Surrogate-model predictions

ML-predicted r2SCAN+rVV10 gives cubic HfW₂(100) with an α-W(111) overlayer a separation work of 5.8 J/m^2.

ML-predicted r2SCAN+rVV10 gives SiO₂(101) [P4₁2₁2] with a trigonal ZrS₂(0001) overlayer a separation work of 1.3 J/m^2.

ML-predicted r2SCAN+rVV10 gives orthorhombic FeSe₂(001) with a cubic ZrIr₃(111) overlayer (remark: this method failed a lab check: work of separation) a separation work of 2.9 J/m^2.

ML-predicted r2SCAN+rVV10 gives tetragonal Sn(101) with an orthorhombic Hf₃AlN(010) overlayer a separation work of 3.2 J/m^2.

ML-predicted r2SCAN+rVV10 predicts that P6/mmm LaGa2(0001) on Imm2 Cu2GeTe3(121) has a separation work of 2.3 J/m^2.

ML-predicted r2SCAN+rVV10 gives cubic ScAl₃(110) with a rhombohedral Ni₃S₂(10-11) overlayer a separation work of 2.2 J/m^2.

ML-predicted r2SCAN+rVV10 predicts that I4/mcm Ta2B(101) on Cmcm NbB(111) has a separation work of 7.8 J/m^2.

ML-predicted r2SCAN+rVV10 gives cubic Ni₃Ge(110) with a tetragonal Mo₅Si₃(110) overlayer a separation work of 5.1 J/m^2.